Estimates, from a fitted model

Columns: ML-estimated Debye temperature [K]; ML-estimated bulk modulus [GPa]; ML-estimated volume per atom [Å³]
Mg0.4Zn0.6CuP 352 88 14.97
Tl2In3 91.7 36.5 27.1
Ni7Ga 429 184 11.20
TiGeN2 540 148 11.75
Au0.3Pd0.7 239 187 15.42
AlSbPd 267 95 19.81
SmNi2In 257 88 18.19
LiCoAs [P4/nmm] 319 61 14.25
SrPdIn4 212 58 24.3
Ba0.85Ir4As11.99P0.01 307 138 19.03
RbHg3 92.1 17.9 30.0
Be4Sb3 346 65 17.81
TbGeTe3 174 32.8 31.5
BaV4Ag3O12 295 64 14.08
Ba5Ga4Bi5 154 34.3 34.9
NaAl0.99Ga0.01Si 376 41.7 21.3